Estimates, from a fitted model

Columns: ML-estimated highest zone-center phonon frequency [cm^-1]; ML-estimated thermal conductivity [W/(m K)]; ML-estimated θ_D [K]; ML-estimated volume per atom [Å³]; ML-estimated bulk modulus B [gigapascals]
Ce0.55Nd0.45B6: 1288, 46, 697, 9.99, 178
TiB₄In₃Os₂: 734, 14, 375, 13.18, 186
Mn₃Ag₀.₉Cu₀.₁N₀.₈₈: 549, 9, 386, 13.03, 120
H8I16Br2O2F2: 1536, 0.71, 112, 28.4, 11.2
CeMgSi: 336, 3.4, 312, 23.7, 60
K₈La₃TeCl₂₁: 276, 0.61, 192, 29.8, 18.0
LuVSe₄: 317, 1.7, 194, 23.6, 43.9
Cl₄CrTl: 363, 0.9, 171, 25.6, 20.3